Estimated by a model fitted to DFT

CaF2 (space group Fm-3m), Sn migration by the interstitial mechanism, fluorite-type, charge 0 / estimated r2SCAN / migration barrier: 0.85 eV
θ-Al2O3, diffusion of interstitial W, net charge +4 / ML-predicted HSE06 / migration barrier: 1.89 eV
antiferrodistortive SrTiO3, C-for-O substitution next to a P-for-Ti substitution / estimated HSE06 / binding energy (positive if they attract) (C_O(0) + P_Ti(+1) → C_O–P_Ti(+1)): 1.07 eV
β-Si3N4, Al-for-Si substitution next to a Ba-for-Si substitution / ML-HSE06 / binding energy (positive if they attract) (Fermi level at the valence band's top): 0.88 eV
monoclinic HfO2, Ni-for-Hf substitution next to an interstitial N atom / ML-estimated HSE06 (remark: shallow levels aren't counted) / transition level above valence band (+1/0): 1.79 eV
B1 MgO, Na-for-Mg substitution next to a P-for-O substitution / ML-HSE06 / binding energy (positive if they attract) (Na_Mg(-1) + P_O(+1) → Na_Mg–P_O(0)): 0.68 eV
diamond cubic Si, interstitial Co atom next to the Si self-interstitial / surrogate HSE06 / binding energy (positive if they attract) (Fermi level at the conduction band's bottom): 1.71 eV
monoclinic ZrO2 (space group P21/c), K on Zr's site next to interstitial N / ML-estimated HSE06 / binding energy (positive if they attract) (K_Zr(-2) + N_i(+2) → K_Zr–N_i(0)): 2.25 eV
wurtzite GaN (space group P63mc, hexagonal), interstitial H atom next to an interstitial Mn atom / ML-estimated HSE06 / binding energy (positive if they attract) (Fermi level at the valence band's top): -1.1 eV
BN (space group F-43m), Nb on B's site next to W on B's site / ML-estimated HSE06 (remark: shallow levels aren't counted) / transition level above valence band (0/-1): 4.72 eV
wurtzite AlN (space group P63mc), interstitial O next to interstitial O / ML-HSE06 / binding energy (positive if they attract) (O_i(0) + O_i(+1) → O_i–O_i(+1)): 0.82 eV
bixbyite In2O3, Hf-for-In substitution next to a Ta-for-In substitution / surrogate HSE06 / binding energy (positive if they attract) (between neutral defects): -0.58 eV
β-Ga2O3, Cu-for-Ga substitution next to a Li-for-Ga substitution / ML-estimated HSE06 / binding energy (positive if they attract) (Fermi level at the conduction band's bottom): -1.4 eV
wurtzite BeO, vacancy-assisted diffusion of substitutional C on O sites, net charge 0 / ML-estimated HSE06 / migration barrier: 3.02 eV
alpha-quartz SiO2 (space group P3221, trigonal), Ca-for-Si substitution next to a Zr-for-Si substitution / ML-predicted HSE06 (remark: shallow levels aren't counted) / transition level above valence band (0/-1): 3.08 eV
3C-SiC, diffusion of interstitial P, doubly positive / surrogate HSE06 / migration barrier: 2.19 eV
ZnTe (space group F-43m), I migration by the vacancy mechanism, zinc-blende, on Te's site, paired with a vacancy of Te, charge +3 / surrogate r2SCAN / migration barrier: 1.56 eV
2H-WSe2, Hf-for-W substitution next to a Sn-for-W substitution / surrogate HSE06 (remark: shallow levels aren't counted) / transition level below conduction band (-2/-3): 0.26 eV
wurtzite ZnO, diffusion of interstitial vanadium, net charge +5 / ML-predicted r2SCAN / migration barrier: 1.46 eV
c-BAs, B vacancy next to an interstitial Cr atom / ML-HSE06 / binding energy (positive if they attract) (between neutral defects): 2.78 eV
sinoite (Si2N2O), F-for-O substitution next to a Sc-for-Si substitution / ML-predicted HSE06 (remark: shallow levels aren't counted) / transition level above valence band (0/-2): 4.84 eV
ordered Hf0.5Zr0.5O2 (space group Pc, monoclinic), C-for-O substitution next to a Te-for-O substitution, an ordered alloy / ML-estimated HSE06 (remark: shallow levels aren't counted) / transition level above valence band (0/-2): 3.69 eV
diamond (C), substitutional Bi atom next to a substitutional Mg atom / surrogate HSE06 (remark: shallow levels aren't counted) / transition level above valence band (0/-1): 3.23 eV
alpha-SnO (space group P4/nmm, tetragonal), interstitial Cr atom next to the Sn self-interstitial / ML-estimated HSE06 / binding energy (positive if they attract) (Cr_i(+1) + Sn_i(0) → Cr_i–Sn_i(+1)): 0.8 eV
cubic Sc2O3 (space group Ia-3), K on Sc's site next to Sn on Sc's site / ML-estimated HSE06 / binding energy (positive if they attract) (between neutral defects): 4.04 eV
zinc-blende Si0.5Ge0.5 (space group F-43m, cubic), O-for-Ge substitution next to an interstitial H atom, an ordered alloy / surrogate HSE06 / binding energy (positive if they attract) (between neutral defects): 2.09 eV
ZB InP, Cd-for-In substitution next to a Ti-for-In substitution / ML-predicted HSE06 / binding energy (positive if they attract) (Cd_In(-1) + Ti_In(+1) → Cd_In–Ti_In(0)): 0.34 eV
2H-WS2, Al-for-W substitution next to a Cl-for-S substitution / surrogate HSE06 / binding energy (positive if they attract) (Al_W(-2) + Cl_S(+1) → Al_W–Cl_S(-1)): 1.63 eV
indium gallium zinc oxide (InGaZnO4) (space group P2/m, monoclinic), Sc-for-Zn substitution next to a Ti-for-Ga substitution, an ordered alloy / ML-HSE06 / binding energy (positive if they attract) (Sc_Zn(+1) + Ti_Ga(+1) → Sc_Zn–Ti_Ga(+2)): -0.21 eV
zircon-type ZrSiO4, diffusion of interstitial Fe, doubly positive / ML-estimated HSE06 / migration barrier: 0.62 eV
hexagonal La2O3, Ge-for-La substitution next to an interstitial Na atom / surrogate HSE06 / binding energy (positive if they attract) (Ge_La(+1) + Na_i(+1) → Ge_La–Na_i(+2)): 0.41 eV
α-quartz GeO2 (space group P3121), Be on Ge's site next to K on Ge's site / ML-estimated HSE06 / binding energy (positive if they attract) (between neutral defects): 3.25 eV